Learned estimates of DFT results for known or invented materials

a-(HfO2)0.656(Sc2O3)0.093(SiO2)0.142(TiO2)0.109
functional: ML-r²SCAN+rVV10
remark: a learned potential made the glass
tensile modulus: 132 GPa

amorphous Co47Hf38Zr15 oxide
functional: ML-r²SCAN+rVV10
remark: a learned potential made the glass
tensile modulus: 126 GPa